Neural-network predictions for materials that may not exist:

[ML-HSE06 + SOC] In0.375Al0.625As/In0.4375Al0.5625As on InP(001) (remark: this method failed a lab check): conduction band offset E_c(second layer) − E_c(first layer) = -0.09 eV
[ML-HSE06 + SOC] AlAs0.1875P0.8125/In0.0625Al0.9375As0.9375P0.0625 on GaAs(001) (remark: this method failed a lab check): conduction band offset E_c(second layer) − E_c(first layer) = 0.38 eV
[ML-HSE06 + SOC] In0.3125Al0.6875As0.125P0.875–Al0.625In0.375P heterointerface on GaAs(001) (remark: this method failed a lab check): conduction band offset E_c(second layer) − E_c(first layer) = 0.00 eV
[ML-HSE06 + SOC] Al0.0625Ga0.9375As0.6875P0.3125–In0.25Ga0.75As0.6875P0.3125 heterointerface on InP(001) (remark: this method failed a lab check): conduction band offset E_c(second layer) − E_c(first layer) = -0.18 eV
[ML-HSE06 + SOC] AlSb0.125P0.875–In0.75Ga0.25As0.5P0.5 heterointerface on GaAs(110) (remark: this method failed a lab check): conduction band offset E_c(second layer) − E_c(first layer) = -0.09 eV
[ML-HSE06 + SOC] Hg0.375Cd0.0625Mg0.5625S–Al0.6875Ga0.3125As0.6875P0.3125 heterointerface on Ge(110) (remark: this method failed a lab check): conduction band offset E_c(second layer) − E_c(first layer) = 0.80 eV
[ML-HSE06 + SOC] In0.5625Al0.4375As0.75Sb0.25–Ga0.5In0.5As heterointerface on In0.125Ga0.875As(001) (remark: this method failed a lab check): conduction band offset E_c(second layer) − E_c(first layer) = -0.44 eV
[ML-HSE06 + SOC] Ga0.5In0.5P–In0.1875Ga0.8125As0.8125P0.1875 heterointerface on GaAs(001) (remark: this method failed a lab check): conduction band offset E_c(second layer) − E_c(first layer) = -0.26 eV